# Learned estimates of DFT results for materials that may not exist (not simulated directly)

Calculations on ZnNaP4 (Pc, no. 7) with ML-HSEsol yield a static dielectric constant of 10.7.
With ML-r²SCAN, we obtain for Ru in Au at 800 K a free energy of segregation to grain boundaries of -0.11 eV.
Calculations on amorphous Lu0.6Nb0.4O1.9 on 4H-SiC with ML-r2SCAN with hybrid band edges (remark: a learned potential made the glass; this method failed a lab check) yield an electron barrier of -0.13 eV.
Calculations on the Al0.625Ga0.375As0.5Sb0.5/AlAs0.125P0.25Sb0.625 heterojunction, pseudomorphic on InP(001) with ML-HSE06 + spin-orbit coupling (remark: this method failed a lab check) yield a hole barrier from the first layer into the second of 0.09 eV.
Calculations on PtBi2/Cd2SeTe (110) with ML-r²SCAN yield an interface energy of 0.60 J/m².
Calculations on Y on Cu's site in CuYO2 (R-3m) with ML-HSE06 (remark: further charges may be stable) yield a transition level above valence band (+1/0) of 2.63 eV.
With ML-r2SCAN+rVV10, we obtain for the (110) surface of CaAl2Se4 (Cccm) (from the bulk band edges) an ionization potential of 6.30 eV.
Calculations on Ca2AuZn (P21/m) with ML-r²SCAN yield a formation energy of -0.57 eV/atom.